A fitted model's guesses for known or invented materials (not calculations):

Calculations on V3Si on GaSb(001) with ML-r2SCAN yield an interface energy of 1.2 J/m².
Calculations on Ir3Be on amorphous Al2O3 with ML-r2SCAN (remark: a learned potential made the glass; this method failed a lab check) yield an effective work function of 4.7 eV.
Calculations on In0.0625Ga0.9375As/Al0.875Ga0.125As0.875P0.125 on GaAs(001) with ML-HSE06 with spin–orbit coupling (remark: this method failed a lab check) yield a hole barrier from the first layer into the second of 0.6 eV.
Calculations on the Mg–Cd antisite pair in tetragonal ordered Mg0.9375Cd0.0625O (P4/mmm, tetragonal) (charge: 0) with ML-r2SCAN yield an energy to exchange two nearby atoms of -0.5 eV.